La5Co4GaAl15 (space group I4mm) / ML-DFT (r2SCAN) / density 4.80 g/cm³